Estimated by a model fitted to DFT

Calculations on a single N atom replacing C adjacent to Zr at a site normally held by C in 4H-SiC (P63mc) with estimated HSE06 (remark: shallow levels aren't counted) yield a +1/0 level, VBM-referenced of 3.1 eV.

Calculations on Na on Hf's site next to a vacancy of Hf in monoclinic HfO2 with estimated HSE06 yield a E_B (neutral) of 1.56 eV.

With surrogate HSE06, we obtain for As at a N site paired with interstitial F in wurtzite GaN a defect-pair binding energy for As_N(+1) + F_i(+1) → As_N–F_i(+2) of 1.42 eV.

Calculations on an yttrium-for-aluminum substitution adjacent to a vanadium interstitial in sapphire (alumina) with surrogate hybrid DFT (HSE06) (remark: shallow levels aren't counted) yield a (+/2+) thermodynamic transition level above the valence band edge of 4.1 eV.

With ML-estimated HSE06, we obtain for the 1NN complex of the P_Si substitutional defect with one Si atom in an interstitial position in alpha-quartz SiO2 (P3221) a binding energy of the 0 complex of 2.81 eV.

Calculations on the Y_Ge-F_i pair in diamond-cubic Ge (Fd-3m) with ML-HSE06 (remark: shallow levels aren't counted) yield a charge transition level (0/-2) below the conduction band minimum of 0.27 eV.

Calculations on the nearest-neighbour pair of a single Y atom replacing Zr and substitutional W on the Zr site in monoclinic ZrO2 with surrogate HSE06 (remark: shallow levels aren't counted) yield a transition level for +1/0 relative to the VBM of 3.16 eV.

With ML-r2SCAN, we obtain for Zn migration by the interstitial mechanism in Ga2O3 (C2/m) (β-phase, charge 0) a long-range migration barrier of 0.48 eV.

With ML-HSE06, we obtain for a complex of substitutional Mo on the In sublattice and a Cr interstitial in cubic In2O3 (remark: shallow levels aren't counted) a +5/+4 ionization level above the VBM of 0.99 eV.

Calculations on Na on Si's site next to P on Si's site in β-Si3N4 with estimated HSE06 (remark: shallow levels aren't counted) yield a ε(-2/-4) referenced to the valence band edge of 5.34 eV.

Calculations on a nearest-neighbor pair of Ta replacing an Al atom and Ni in place of one Al atom in wurtzite AlN (P63mc) with ML-estimated HSE06 yield a defect-pair binding energy for Ni_Al(-2) + Ta_Al(0) → Ni_Al–Ta_Al(-2) of 0.79 eV.